1. triclinic Ba4 Se3 Si4 Ti1 (space group P1): ML-r2SCAN modulus of elasticity in shear 19.5 GPa
2. Mg4Cu6Ag2SbP3 (space group R3m): ML-r2SCAN modulus of elasticity in shear 35.4 GPa
3. monoclinic La21 Pd1 Pt2 Rh12 (space group Cm): ML-r2SCAN modulus of elasticity in shear 15.0 GPa
4. tetragonal Ag1 Al1 Hg2 Te4 (space group I4̄2m): ML-r2SCAN+rVV10 modulus of elasticity in shear 14.6 GPa
5. monoclinic Ag2 As2 K3 Rb1 (space group Pm): ML-r2SCAN+rVV10 modulus of elasticity in shear 11.9 GPa
6. hexagonal Al5 C2 Si1 (space group P6̄m2): ML-LDA modulus of elasticity in shear 72 GPa
7. tetragonal Al7 Ca1 Pt1 Sr1 (space group P4mm): ML-r2SCAN modulus of elasticity in shear 43.2 GPa
8. monoclinic Ga3 Ir1 Mo2 Ti5 Zn1 (space group C2/m): ML-r2SCAN modulus of elasticity in shear 74 GPa
9. orthorhombic Ga1 N4 Na1 Zr2 (space group Cmcm): ML-r2SCAN+rVV10 modulus of elasticity in shear 89 GPa
10. CaInWClO5 (space group P-1): ML-r2SCAN modulus of elasticity in shear 27.4 GPa
11. triclinic Ag3 O8 Ra2 (space group P1̄): ML-r2SCAN+U modulus of elasticity in shear 21.1 GPa
12. BaRh5Ga3 (space group P4/nmm): ML-r2SCAN modulus of elasticity in shear 43.2 GPa